A fitted model's guesses for known or invented materials.

formula  space group  system  functional  remark  (−/0) level relative to the valence band maximum [eV]
Tb$_3$CuSnS$_7$  P6$_3$, #173  gallium substitutional on tin  ML-r²SCAN with HSE06 band edges  further charges may be stable; 4f levels left out  0.34